Output of a DFT surrogate (not simulated directly):

Formula & Symmetry & Method & Remark & Result \\
\hline
trigonal Tc4 Ti2 V3 & P-3m1 & ML-r2SCAN & - & shear modulus 108 GPa \\
a-Mg$_{0.53}$Se$_{0.23}$Ge$_{0.13}$Sb$_{0.11}$ & - & ML-r2SCAN & a learned potential made the glass & static dielectric constant 15.0 \\